Estimates from a network trained on simulations for real and hypothetical materials:

- Pd(111)/PtSi(210): ML-r2SCAN+rVV10 (remark: this method failed a lab check) ideal work of separation 3.50 J/m2
- Hf(0001)/TaSi<sub>2</sub>(0001): ML-r2SCAN+rVV10 (remark: this method failed a lab check) ideal work of separation 4.56 J/m2
- Ir(111)/β-gallia-type Ga<sub>2</sub>O<sub>3</sub>(100): ML-r2SCAN+rVV10 (remark: this method failed a lab check) ideal work of separation 0.92 J/m2
- Al(111)/IrSi(011): ML-r2SCAN+rVV10 (remark: this method failed a lab check) ideal work of separation 2.61 J/m2
- La(001)/rutile-type TiO<sub>2</sub>(100): ML-r2SCAN+rVV10 (remark: this method failed a lab check) ideal work of separation 2.14 J/m2
- RuAl(110) on Ta2C(0001) (anti-CdI2 structure): ML-r2SCAN+rVV10 (remark: this method failed a lab check) ideal work of separation 5.36 J/m2
- Cu(111)/YF<sub>3</sub>(001): ML-r2SCAN+rVV10 (remark: this method failed a lab check) ideal work of separation 0.59 J/m2
- Ru(0001)/HfSi<sub>2</sub>(101): ML-r2SCAN+rVV10 (remark: this method failed a lab check) ideal work of separation 4.41 J/m2
- Pt(111)/RuB<sub>2</sub>(210): ML-r2SCAN+rVV10 (remark: this method failed a lab check) ideal work of separation 3.87 J/m2
- Os(0001) on GeO2(101) (rutile structure): ML-r2SCAN+rVV10 (remark: this method failed a lab check) ideal work of separation 2.01 J/m2
- CuAu(101) on TiSi2(010) (C54 structure): ML-r2SCAN+rVV10 (remark: this method failed a lab check) ideal work of separation 2.72 J/m2
- Be(0001)/Zr-terminated ZrB<sub>2</sub>(0001): ML-r2SCAN+rVV10 (remark: this method failed a lab check) ideal work of separation 4.22 J/m2
- Pt(111)/TaN-terminated Ta<sub>2</sub>N(10−11): ML-r2SCAN+rVV10 (remark: this method failed a lab check) ideal work of separation 3.78 J/m2
- Cu3Au(111) on SiC(11−20) (4H structure): ML-r2SCAN+rVV10 (remark: this method failed a lab check) ideal work of separation 2.50 J/m2
- Ni(001)/Ti<sub>2</sub>N(101): ML-r2SCAN+rVV10 (remark: this method failed a lab check) ideal work of separation 3.88 J/m2
- CuZn(110)/Li<sub>2</sub>O(111): ML-r2SCAN+rVV10 (remark: this method failed a lab check) ideal work of separation 0.53 J/m2
- Rh(001)/Si-terminated Mo<sub>3</sub>Si(110): ML-r2SCAN+rVV10 (remark: this method failed a lab check) ideal work of separation 4.95 J/m2
- Cu<sub>3</sub>Au(111)/tetragonal zirconia-type ZrO<sub>2</sub>(101): ML-r2SCAN+rVV10 (remark: this method failed a lab check) ideal work of separation 0.85 J/m2
- Bi(0001)/BeAl<sub>2</sub>O<sub>4</sub>(101): ML-r2SCAN+rVV10 (remark: this method failed a lab check) ideal work of separation 0.38 J/m2
- CuAu(101)/CaMoO<sub>4</sub>(001): ML-r2SCAN+rVV10 (remark: this method failed a lab check) ideal work of separation 0.52 J/m2
- Cr(110)/NaF(001): ML-r2SCAN+rVV10 (remark: this method failed a lab check) ideal work of separation 0.40 J/m2
- Ir(001)/Ru-terminated RuSi(111): ML-r2SCAN+rVV10 (remark: this method failed a lab check) ideal work of separation 4.73 J/m2
- Tl(0001)/N-terminated Ta<sub>2</sub>N(11−21): ML-r2SCAN+rVV10 (remark: this method failed a lab check) ideal work of separation 1.00 J/m2
- CuPd(110)/V<sub>2</sub>C(111): ML-r2SCAN+rVV10 (remark: this method failed a lab check) ideal work of separation 3.55 J/m2
- Cu(111) on MgF2(101) (rutile structure): ML-r2SCAN+rVV10 (remark: this method failed a lab check) ideal work of separation 0.49 J/m2
- Sb(0001)/Sr-terminated SrMoO<sub>3</sub>(001): ML-r2SCAN+rVV10 (remark: this method failed a lab check) ideal work of separation 0.80 J/m2
- Pd(111) on SiC(110) (zinc blende structure): ML-r2SCAN+rVV10 (remark: this method failed a lab check) ideal work of separation 3.75 J/m2
- CoAl(110)/Pd-terminated PdCoO<sub>2</sub>(0001): ML-r2SCAN+rVV10 (remark: this method failed a lab check) ideal work of separation 4.88 J/m2
- TiN(001)/MoC(10−10): ML-r2SCAN+rVV10 (remark: this method failed a lab check) ideal work of separation 2.53 J/m2
- Sr(111) on LiAlO2(100) (γ-LiAlO2 structure): ML-r2SCAN+rVV10 (remark: this method failed a lab check) ideal work of separation 0.47 J/m2
- K(110)/polar orthorhombic hafnia-type HfO<sub>2</sub>(110): ML-r2SCAN+rVV10 (remark: this method failed a lab check) ideal work of separation 0.78 J/m2
- Zn(0001)/LiYF<sub>4</sub>(101): ML-r2SCAN+rVV10 (remark: this method failed a lab check) ideal work of separation 0.31 J/m2